## InP–Al0.9375In0.0625As heterointerface, strained to GaAs (110)
ML-HSE06 with spin–orbit coupling results
remark: this method failed a lab check
valence band offset of InP with respect to In0.0625Al0.9375As: 0.23 eV

## Ge–AlP0.8125As0.1875 heterointerface, strained to Ge (110)
ML-HSE06 with spin–orbit coupling results
remark: this method failed a lab check
valence band offset of Ge with respect to AlAs0.1875P0.8125: 1.51 eV

## In0.125Al0.8125Ga0.0625Sb/Zn0.375Cd0.625Se on AlSb(110)
ML-HSE06 with spin–orbit coupling results
remark: this method failed a lab check
valence band offset of In0.125Al0.8125Ga0.0625Sb with respect to Zn0.375Cd0.625Se: 1.14 eV

## Hg0.0625Cd0.9375S0.3125Se0.5Te0.1875/AlP0.5Sb0.5 on Ge(110)
ML-HSE06 with spin–orbit coupling results
remark: this method failed a lab check
valence band offset of Hg0.0625Cd0.9375S0.3125Se0.5Te0.1875 with respect to AlP0.5Sb0.5: -0.49 eV

## Ga0.375Al0.625As–GaAs heterointerface, strained to Zn0.125Cd0.875Se (001)
ML-HSE06 with spin–orbit coupling results
remark: this method failed a lab check
valence band offset of Al0.625Ga0.375As with respect to GaAs: -0.34 eV

## Ga0.875Al0.125N–In0.0625Al0.6875Ga0.25N heterointerface, strained to In0.0625Al0.6875Ga0.25N (0001)
ML-HSE06 with spin–orbit coupling results
remark: this method failed a lab check
valence band offset of Al0.125Ga0.875N with respect to In0.0625Al0.6875Ga0.25N: 0.33 eV

## In0.375Ga0.625As0.25P0.75–Ge heterointerface, strained to GaAs0.375P0.625 (001)
ML-HSE06 with spin–orbit coupling results
remark: this method failed a lab check
valence band offset of In0.375Ga0.625As0.25P0.75 with respect to Ge: -0.88 eV

## Ga0.0625Al0.9375Sb–Ga0.0625In0.9375As heterointerface, strained to In0.75Ga0.25As (110)
ML-HSE06 with spin–orbit coupling results
remark: this method failed a lab check
valence band offset of Al0.9375Ga0.0625Sb with respect to In0.9375Ga0.0625As: 0.35 eV

## GaP0.5As0.5–GaP0.875As0.125 heterointerface, strained to GaAs (001)
ML-HSE06 with spin–orbit coupling results
remark: this method failed a lab check
valence band offset of GaAs0.5P0.5 with respect to GaAs0.125P0.875: 0.09 eV

## ZnTe0.375S0.625–In0.1875Al0.3125Ga0.5As heterointerface, strained to GaAs (001)
ML-HSE06 with spin–orbit coupling results
remark: this method failed a lab check
valence band offset of ZnS0.625Te0.375 with respect to In0.1875Al0.3125Ga0.5As: -0.38 eV

## InP0.4375As0.5625–In0.3125Al0.6875As0.9375P0.0625 heterointerface, strained to AlAs0.625Sb0.375 (001)
ML-HSE06 with spin–orbit coupling results
remark: this method failed a lab check
valence band offset of InAs0.5625P0.4375 with respect to In0.3125Al0.6875As0.9375P0.0625: 0.25 eV

## Ge0.65625Si0.34375–Ga0.8125In0.1875As heterointerface, strained to Ge (110)
ML-HSE06 with spin–orbit coupling results
remark: this method failed a lab check
valence band offset of Si0.34375Ge0.65625 with respect to In0.1875Ga0.8125As: 0.25 eV

## GaAs–In0.375Al0.0625Ga0.5625P heterointerface, strained to InAs (001)
ML-HSE06 with spin–orbit coupling results
remark: this method failed a lab check
valence band offset of GaAs with respect to In0.375Al0.0625Ga0.5625P: 0.36 eV

## Ga0.3125Al0.6875As–MgTe0.125S0.875 heterointerface, strained to GaAs0.8125Sb0.1875 (001)
ML-HSE06 with spin–orbit coupling results
remark: this method failed a lab check
valence band offset of Al0.6875Ga0.3125As with respect to MgS0.875Te0.125: 1.42 eV

## Ge0.5Si0.5–AlP0.5As0.5 heterointerface, strained to Si0.25Ge0.75 (001)
ML-HSE06 with spin–orbit coupling results
remark: this method failed a lab check
valence band offset of Si0.5Ge0.5 with respect to AlAs0.5P0.5: 0.94 eV

## Al0.1875Ga0.8125As0.75P0.25–Mg0.75Cd0.25S heterointerface, strained to GaAs (001)
ML-HSE06 with spin–orbit coupling results
remark: this method failed a lab check
valence band offset of Al0.1875Ga0.8125As0.75P0.25 with respect to Cd0.25Mg0.75S: 2.08 eV